{"formula": "Y3Ga2B2N3", "sg": "I4/mmm", "xc": "ML-r2SCAN", "intensity reflection coefficient at 650 nm [%]": 43}
{"formula": "VAu3", "sg": "P4/mmm", "xc": "ML-r2SCAN", "intensity reflection coefficient at 650 nm [%]": 61}
{"formula": "Ni3Pd", "sg": "P4/mmm", "xc": "ML-r2SCAN", "intensity reflection coefficient at 650 nm [%]": 73}
{"formula": "Y2MgZn2", "sg": "P4/mbm", "xc": "ML-r2SCAN", "intensity reflection coefficient at 650 nm [%]": 59}
{"formula": "CePdZn", "sg": "P-62m", "xc": "ML-r2SCAN", "intensity reflection coefficient at 650 nm [%]": 59}
{"formula": "La4Zn3Si5", "sg": "P-6m2", "xc": "ML-r2SCAN", "intensity reflection coefficient at 650 nm [%]": 49}
{"formula": "PdAg2Au", "sg": "I4/mmm", "xc": "ML-r2SCAN", "intensity reflection coefficient at 650 nm [%]": 62}
{"formula": "Sr2ZnGe2Sb", "sg": "P6_3/mmc", "xc": "ML-r2SCAN", "intensity reflection coefficient at 650 nm [%]": 45}